| crystal | symmetry | case | theory | formation energy [eV] |
|---|---|---|---|---|
| Pt2AuZn7 | R-3m, rhombohedral | neutral V_Pt center, Pt-rich | ML-r2SCAN meta-GGA | 1.65 |
| Ba4NiSbO8 | Cmmm, orthorhombic | neutral V_Ba center, Ba-rich | ML-r2SCAN+U | 8.35 |
| Zr8Bi5 | P-4m2 | neutral Bi vacancy, Bi-rich | ML-r2SCAN meta-GGA | 3.03 |
| Sr4Mg3Pd17 | P-43m, cubic | neutral V_Pd center, Pd-rich | ML-r2SCAN meta-GGA | 0.27 |
| yttrium(III) sulfide | R-3m, rhombohedral | neutral V_S center, S-rich | ML-r2SCAN meta-GGA | 4.62 |
| Hf2ZnB2 | Cmmm | neutral Zn vacancy, Zn-rich | ML-r2SCAN meta-GGA | 2.02 |
| SrPtS3 | Pnma | neutral Sr vacancy, Sr-rich | ML-r2SCAN+rVV10 | 6.65 |
| niobium monosulfide | Fm-3m, cubic | neutral V_S center, S-rich | ML-r2SCAN+rVV10 | 2.66 |
| ScMgAg | Pnma | neutral Mg vacancy, Mg-rich | ML-r2SCAN meta-GGA | 1.34 |
| Re3Zr5N8 | R-3m, rhombohedral | neutral V_N center, N-rich | ML-r2SCAN meta-GGA | 0.35 |
| Na3Ni3Ge4Pt5 | C2/m, monoclinic | neutral V_Ni center, Ni-rich | ML-r2SCAN meta-GGA | 0.59 |
| RbGaZr3O8 | Cm, monoclinic | neutral V_O center, O-rich | ML-r2SCAN meta-GGA | 4.90 |